Calculated results with some random noise added

{"formula": "zinc-blende CdTe", "sg": "F-43m", "case": "As on Te's site next to P on Te's site", "xc": "approximate HSE06", "remark": "a lower state of As_Te–P_Te(+1) may be missing", "E(+2/+1) − E_VBM [eV]": 0.22}